Q: What does ML-r2SCAN shifted to the HSE06 gap give for Ga2CdO4 (Fd-3m, cubic)?
A: The predicted offset of the absorption onset above the band gap is 0.300 eV.